Estimated by a model fitted to DFT

When substitutional Ag on the Ga site paired with substitutional Si on the As site (AgGa–SiAs) in ZB GaAs is calculated with estimated HSE06, the binding energy (positive if they attract) (Ag_Ga(0) + Si_As(-1) + h⁺ → Ag_Ga–Si_As(0)) is 0.46 eV.